Learned estimates of DFT results for materials that may not exist (not first-principles results).

[ML-r2SCAN shifted to the HSE06 gap] RbHS2O7 (P-1): α at 589 nm (direct transitions only) = 0.0 per μm
[ML-r2SCAN+rVV10] YLa2Tl3Se6 (P1, #1): 12 component of the elastic stiffness tensor in Voigt notation = 21 GPa
[ML-DFT (r2SCAN)] RhCuGa2V2Ca2 (P21/c, #14): interband part of Im ε(ω) at a photon energy of 5 eV = 6.17
[ML-DFT (r2SCAN)] Ba4As2O (P-1, #2): vib. free energy (50 K) = 19.0 meV atom⁻¹
[ML-hybrid DFT (HSE06)] BaMgSe2 (P2, #3): predicted Eg (with SOC) = 2.85 eV
[ML-r2SCAN+rVV10] Ba2LaInP2Se9 (P21): largest gap in the phonon spectrum = 129 cm^-1
[an ML model of an independent-particle absorption spectrum (r2SCAN, shifted to HSE06's gap)] cadmium cobaltite (CdCo2O4) (P21, #4): birefringence at 589 nm = 0.150
[ML-DFT (r2SCAN)] CuNi3Ca2P4 (P-4m2, #115): interband part of Im ε(ω) at a photon energy of 0.5 eV = 63
[ML-r2SCAN+U] SrMn2F6 (P-31m): ZPVE = 42.1 meV atom⁻¹
[ML-hybrid DFT (HSE06)] Ni3Sc2TmO9 (P-1, #2) (remark: 4f moments left out): energy of the lowest non-ferromagnetic order relative to the ferromagnetic state = -1 meV per magnetic atom
[ML-r2SCAN+rVV10] C15H14N2O2S (P-1, #2): predicted smallest direct gap = 2.61 eV
[ML-r2SCAN+rVV10] Zn2SSe (I-4), at 300 K: median τ of heat-carrying phonons = 87 ps
[ML-DFT (r2SCAN)] CdZnBe2O4 (Pc): vib. free energy (50 K) = 81.7 meV atom⁻¹
[ML-r2SCAN+U and HSE06] GaYBa2O5 (P21/c, #14): electronic polarisability = 16.3 Å³ per formula unit
[ML-DFT (r2SCAN)] MnPtEu (Pnma, #62): Fermi-level density of states g(EF) in the presence of SOC = 1.04 per eV per atom
[ML-r2SCAN+U] ReIn2F8 (C2/m, #12): predicted volume deformation potential of the minimum direct band gap = 0.16 eV
[ML-r2SCAN+rVV10] La2Tb3Ag5Se10 (P-1): vib. free energy (1000 K) = -508 meV atom⁻¹
[ML-DFT (r2SCAN)] Sn4Ag12Cu2Mg9 (Imm2, #44): total density of states (TDOS) at EF = 0.269 per eV per atom
[ML-r2SCAN+U and HSE06] Ga4FeZnO8 (Cm, #8): total infrared absorption intensity = 8597 km/mol
[ML-hybrid DFT (HSE06)] NpSc6O12 (P63mc, #186), substitutional Cr impurity at the Np site (remark: further charges may be stable): (-1/0) charge transition level below the CBM = 2.49 eV
[ML-DFT (r2SCAN)] Ti7MnB2N3 (I4/mmm), neutral N vacancy: change in total supercell magnetisation on introducing a vacancy = 0.014 μ_B
[ML-DFT (r2SCAN)] SnMg3BaN4 (Cm, #8): predicted volume deformation potential of the minimum direct band gap = -3.87 eV
[ML-DFT (r2SCAN)] InCuIrPd (Pmmm, #47): real part of the relative permittivity at 633 nm = -3.5
[ML-r2SCAN+rVV10] Ta4H3BBr2LiNO4 (Pnma, #62): DOS effective mass md* of the conduction band = 3.9 mₑ
[ML-r2SCAN+rVV10 with HSE06 band edges] GaInS3 (Cmc21, #36), substitutional O impurity at the S site, in the growth that favours it most (remark: further charges may be stable): charge-state 0 formation energy (EF at the VB maximum) = 0.60 eV
[ML-DFT (r2SCAN)] InTiBi2 (Fm-3m, #225): vib. free energy (298 K) = -74 meV atom⁻¹
[ML-DFT (r2SCAN)] ZrPdAu (Pnma): interband part of Im ε(ω) at a photon energy of 2 eV = 14.0
[ML-r2SCAN+rVV10] ZnBeS2 (Cm, #8): universal anisotropy index A^U = 0.46
[ML-r2SCAN+SOC] LiAlNb4O12 (Pbcn): spin splitting ΔCB = 0.0 meV
[ML-DFT (r2SCAN)] SnCdAgEu2O (P3m1, #156): total density of states (TDOS) at EF = 0.476 per eV per atom
[ML-DFT (r2SCAN)] Zr2Ge2N5 (P63/mmc): magnetic moment per atom = 0.001 μ_B/atom
[ML-DFT (r2SCAN)] Zn5Mo (Cmmm, #65): minimum unscreened plasma energy over polarizations = 3.55 eV